Zr2WCo3 [R-3m]; ML-r²SCAN; average linear thermal expansion coefficient at room temperature: 7.7 ×10⁻⁶ K⁻¹
Mo3Bi [Pmma]; ML-r2SCAN, quasi-harmonic to first order; average linear CTE at room temperature (r2SCAN): 11.2 ×10⁻⁶ K⁻¹